# ML estimates (not calculations)

[ML-HSE] barium lutetium phosphide Ba11Lu3P11 in Pnma, (100)-oriented surface, from the bulk band edges: valence band maximum below the vacuum level = 2.71 eV
[ML-HSE] Ba4Sb2S(110) slab in I4/mmm, from the bulk band edges: valence band maximum below the vacuum level = 2.57 eV
[ML-r²SCAN] SiNb3O6(01-15) slab in R-3, from the bulk band edges: valence band maximum below the vacuum level = 4.55 eV
[ML-HSE] bismuth tantalum oxide Bi7TaO16 in P-1, (001)-oriented surface, from the bulk band edges: valence band maximum below the vacuum level = 6.47 eV